Surrogate-model predictions

compound & case & method & remark & location of ε(+1/0) above the valence band edge [eV] \\
\hline
monoclinic HfO2 & Sc_Hf-N_i complex & surrogate HSE06 & shallow levels aren't counted & 2.31 \\